Values estimated by a neural network for known or invented materials (not calculations).

## 1L Bi2Te3 on an Ag(100) electrode
ML-r2SCAN+rVV10 results
rigid work of separation: 0.82 J m⁻²

## CaAl4ON4 in R3m
ML-DFT (r2SCAN) results
shear elastic modulus: 113 GPa

## NdRe2SiC in Cmcm
ML-r2SCAN+U results
shear elastic modulus: 85 GPa

## 1L GaTe on an AuAl2(111) electrode
ML-r2SCAN+rVV10 with HSE06 band edges results
remark: this method failed a lab check
Schottky barrier Φ_n: 0.56 eV

## amorphous Y41Se37Ta22 oxynitride with 12% N
ML-DFT (r2SCAN) results
remark: a learned potential made the glass
predicted bandgap energy with band tails included: 3.03 eV

## film of tetragonal MoO2(100) on orthorhombic V2MoO8(010)
ML-r2SCAN+rVV10 with HSE06 band edges results
remark: this method failed a lab check
Schottky barrier Φ_n: 0.05 eV

## CsLiIrCl6 in P312
ML-r2SCAN+rVV10 results
electron effective mass: 13.8 m₀

## Pb(001)–YSi(111) interface
ML-r2SCAN+rVV10 results
remark: this method failed a lab check
work of separation: 1.12 J m⁻²